Crystal	Symmetry	Theory	Result
Ir4 Mg3 V1	P4/mmm	ML-r2SCAN meta-GGA	intensity reflection coefficient at 633 nm 58.8 %
As4 Fe2 O14 Sr1	P-1	ML-r2SCAN+U	magnon band width 5.3 meV
Y4CuSeS2	P2/m	ML-r2SCAN+rVV10	N(E_F) including spin-orbit coupling 0.583 per eV per atom
Ag1 O8 S2 Sr1	P-1	ML-r2SCAN meta-GGA	vibrational Helmholtz free energy at 298 K 53 meV/atom